Estimates, from a fitted model

Columns: ML-estimated Young modulus [GPa]; ML-estimated shear modulus [gigapascals]; ML-estimated θ_D [K]
Zr1.88Ni2Sn1.12 = 180 68 359
Ta0.75V0.25C (#225) = 500 213 620
AlSc4N3 = 270 109 699
Tb1.25La0.75Tl = 59 22.1 162
Ni0.16Au0.84 = 100 34.1 183
In0.23Pt0.77Co (#221) = 200 76 301
CrTi3C2 = 300 121 654
AlTi3N2 = 300 122 707
INi = 36 13.5 161
ZrY3B3As5 = 150 62 371
Hf0.81Zr0.19B2 (P6/mmm) = 542 248 739
Sn0.16Sr0.84Ru2As2 = 120 46.3 272
Ga4TaTiScZr = 190 74 378
Hf0.8Zr0.2N0.94 = 400 166 450
Al2CaGd2O7 = 260 109 587
Pt3O = 160 60 220